Y$_2$O$_3$ in Pnma, Mg substitutional on Y | ML-r²SCAN with HSE06 band edges (remark: further charges may be stable) | trap level E$_t$ − E$_v$ (0/-): 0.88 eV
a-HfO$_2$/largely disordered TiZr interface | ML-DFT-r2SCAN (remark: a learned potential made the glass) | work of separation with slabs frozen at the interface geometry: 4.25 J/m²
CsTlCdCl6 in P312 | ML-DFT-HSE06 | estimated band gap: 3.72 eV
Mn2CuIr in Pnma | ML-DFT-r2SCAN | bare plasma frequency ω$_{pl}$: 2.47 eV